Estimated by a model fitted to DFT

When a Sr–As defect pair (Sr_{Hf}–As_{O}) in hafnon (HfO4Si) is calculated with surrogate hybrid DFT (HSE06), the binding energy (positive if they attract) (Fermi level at the valence band's top) is 1.8 eV.

When a Na–C defect pair (Na_{i}–C_{i}) in zinc blende AlAs (#216) is calculated with ML-predicted hybrid DFT (HSE06), the binding energy (positive if they attract) (C_i(-1) + Na_i(+1) → C_i–Na_i(0)) is 0.85 eV.